Approximate values from a learned model for known or invented materials (not first-principles results)

Task: estimate the ML-r²SCAN+D3 result for a-Ge–As–Se–S (15 at.% Ge, 31 at.% As, 8 at.% Se and 46 at.% S) (remark: a learned potential made the glass).
Answer: formation energy E_f -0.12 eV per atom

Task: estimate the ML-DFT-r2SCAN result for reedmergnerite (NaSi3BO8) (T = 300 K).
Answer: lattice thermal conductivity κ_pure of isotopically pure material 3.4 W/m·K